Estimates for ideal, clean interfaces

FePt(001) grown on LaS(100) was studied in ML-r2SCAN+rVV10, where its work of separation equals 1.89 J/m².
Within ML-r2SCAN+rVV10, Li(110) grown on 1T'-MoTe2(001) is found to have a work of separation of 1.34 J/m².
Within ML-r2SCAN+rVV10, Pm-3n W(110) on P6/mmm LaZn5(11-21) is found to have a work of separation of 3.37 J/m².
Within ML-r2SCAN+rVV10, ZrB2(0001) grown on YbIn(111) is found to have a work of separation of 3.6 J/m².
PtSn2(111) grown on Sn(110) was studied in ML-r2SCAN+rVV10, where its work of separation equals 1.16 J/m².
cubic ZrO2(110) grown on Zn2SnO4(100) [spinel (110)] was studied in ML-r2SCAN+rVV10, where its work of separation equals 1.92 J/m².
Within ML-r2SCAN+rVV10, Rh(111) grown on Bi2O2Se(112) (remark: this method failed a lab check: work of separation) is found to have a work of separation of 1.67 J/m².
Within ML-r2SCAN+rVV10, Fd-3m HfMo2(100) on Cmcm ScGe(111) is found to have a work of separation of 3.43 J/m².
NbSe2(0001) grown on LiTl(110) was studied in ML-r2SCAN+rVV10, where its work of separation equals 1.22 J/m².
Within ML-r2SCAN+rVV10, YAg(110) grown on TmTl(111) is found to have a work of separation of 1.94 J/m².
Within ML-r2SCAN+rVV10, LiGa(111) grown on AuSn(10-10) is found to have a work of separation of 1.42 J/m².
Within ML-r2SCAN+rVV10, PdCoO2(0001) grown on ZrIr3(111) is found to have a work of separation of 5.45 J/m².